non-crystalline La–Zn–Lu–O (16.7 at.% La, 14.1 at.% Zn, 12 at.% Lu and 57.2 at.% O) by ML-r²SCAN with HSE06's shift (remark: a learned potential made the glass; this method failed a lab check) => refractive index at a wavelength of 633 nm 2.042
non-crystalline Al–Hf–La–O–N (29.9 at.% Al, 6.8 at.% Hf, 6 at.% La, 37.3 at.% O and 20.1 at.% N) by ML-r²SCAN with HSE06's shift (remark: a learned potential made the glass; this method failed a lab check) => refractive index at a wavelength of 633 nm 1.995
non-crystalline Hf–Ta–Mg–Zr–O (15 at.% Hf, 8.7 at.% Ta, 9.1 at.% Mg, 2.1 at.% Zr and 65.1 at.% O) by ML-r²SCAN with HSE06's shift (remark: a learned potential made the glass; this method failed a lab check) => refractive index at a wavelength of 633 nm 2.037
non-crystalline Al–Y–Ti–La–O (27.4 at.% Al, 5.5 at.% Y, 4.3 at.% Ti, 2 at.% La and 60.9 at.% O) by ML-r²SCAN with HSE06's shift (remark: a learned potential made the glass; this method failed a lab check) => refractive index at a wavelength of 633 nm 1.825
non-crystalline Sn–Zr–In–O (26.8 at.% Sn, 3.7 at.% Zr, 3.4 at.% In and 66.1 at.% O) by ML-r²SCAN with HSE06's shift (remark: a learned potential made the glass; this method failed a lab check) => refractive index at a wavelength of 633 nm 2.082
amorphous In46Sn42Ga12 oxide by ML-r²SCAN with HSE06's shift (remark: a learned potential made the glass; this method failed a lab check) => refractive index at a wavelength of 633 nm 2.085
amorphous Hf72Si19Sr9 oxide by ML-r²SCAN with HSE06's shift (remark: a learned potential made the glass; this method failed a lab check) => refractive index at a wavelength of 633 nm 1.940
non-crystalline In–Ga–Al–Ge–O (26.1 at.% In, 7.1 at.% Ga, 4.4 at.% Al, 2 at.% Ge and 60.4 at.% O) by ML-r²SCAN with HSE06's shift (remark: a learned potential made the glass; this method failed a lab check) => refractive index at a wavelength of 633 nm 2.021
non-crystalline Al–Si–O (30.8 at.% Al, 7.7 at.% Si and 61.5 at.% O) by ML-r²SCAN with HSE06's shift (remark: a learned potential made the glass; this method failed a lab check) => refractive index at a wavelength of 633 nm 1.638
non-crystalline Y–Hf–O–N (29.4 at.% Y, 11.4 at.% Hf, 43.8 at.% O and 15.4 at.% N) by ML-r²SCAN with HSE06's shift (remark: a learned potential made the glass; this method failed a lab check) => refractive index at a wavelength of 633 nm 2.193
non-crystalline Al–Si–Mg–O (18.9 at.% Al, 15.1 at.% Si, 3.8 at.% Mg and 62.3 at.% O) by ML-r²SCAN with HSE06's shift (remark: a learned potential made the glass; this method failed a lab check) => refractive index at a wavelength of 633 nm 1.583
non-crystalline Zr–Bi–O (25.2 at.% Zr, 9.8 at.% Bi and 65 at.% O) by ML-r²SCAN with HSE06's shift (remark: a learned potential made the glass; this method failed a lab check) => refractive index at a wavelength of 633 nm 2.278
non-crystalline Ta–Ti–O (25.8 at.% Ta, 3.2 at.% Ti and 71 at.% O) by ML-r²SCAN with HSE06's shift (remark: a learned potential made the glass; this method failed a lab check) => refractive index at a wavelength of 633 nm 2.133
non-crystalline Zn–Y–O (34.7 at.% Zn, 12.2 at.% Y and 53.1 at.% O) by ML-r²SCAN with HSE06's shift (remark: a learned potential made the glass; this method failed a lab check) => refractive index at a wavelength of 633 nm 2.029
non-crystalline Ta–P–Ba–O (12.3 at.% Ta, 11 at.% P, 9.1 at.% Ba and 67.5 at.% O) by ML-r²SCAN with HSE06's shift (remark: a learned potential made the glass; this method failed a lab check) => refractive index at a wavelength of 633 nm 1.786
non-crystalline Ti–Hf–Mg–O–N (26.4 at.% Ti, 7.9 at.% Hf, 1.4 at.% Mg, 52.7 at.% O and 11.6 at.% N) by ML-r²SCAN with HSE06's shift (remark: a learned potential made the glass; this method failed a lab check) => refractive index at a wavelength of 633 nm 2.487
non-crystalline Hf–Ti–O–N (25 at.% Hf, 13.5 at.% Ti, 30.8 at.% O and 30.8 at.% N) by ML-r²SCAN with HSE06's shift (remark: a learned potential made the glass; this method failed a lab check) => refractive index at a wavelength of 633 nm 2.604
amorphous B71Si29 oxynitride with 40% N by ML-r²SCAN with HSE06's shift (remark: a learned potential made the glass; this method failed a lab check) => refractive index at a wavelength of 633 nm 1.638
non-crystalline Si–Ca–Al–O (25.9 at.% Si, 6.1 at.% Ca, 4 at.% Al and 64 at.% O) by ML-r²SCAN with HSE06's shift (remark: a learned potential made the glass; this method failed a lab check) => refractive index at a wavelength of 633 nm 1.533
non-crystalline B–Si–O–N (30.8 at.% B, 12 at.% Si, 31.5 at.% O and 25.8 at.% N) by ML-r²SCAN with HSE06's shift (remark: a learned potential made the glass; this method failed a lab check) => refractive index at a wavelength of 633 nm 1.662
non-crystalline Zn–Ti–Ta–O (18.2 at.% Zn, 11 at.% Ti, 8.7 at.% Ta and 62 at.% O) by ML-r²SCAN with HSE06's shift (remark: a learned potential made the glass; this method failed a lab check) => refractive index at a wavelength of 633 nm 2.148
non-crystalline La–Zr–Hf–O–N (20.4 at.% La, 12.7 at.% Zr, 7.8 at.% Hf, 34.3 at.% O and 24.8 at.% N) by ML-r²SCAN with HSE06's shift (remark: a learned potential made the glass; this method failed a lab check) => refractive index at a wavelength of 633 nm 2.400
non-crystalline Sn–Ga–In–O (27.3 at.% Sn, 4.1 at.% Ga, 3.1 at.% In and 65.5 at.% O) by ML-r²SCAN with HSE06's shift (remark: a learned potential made the glass; this method failed a lab check) => refractive index at a wavelength of 633 nm 2.072
non-crystalline Si–Ti–Ge–O (15 at.% Si, 13 at.% Ti, 5.3 at.% Ge and 66.7 at.% O) by ML-r²SCAN with HSE06's shift (remark: a learned potential made the glass; this method failed a lab check) => refractive index at a wavelength of 633 nm 1.766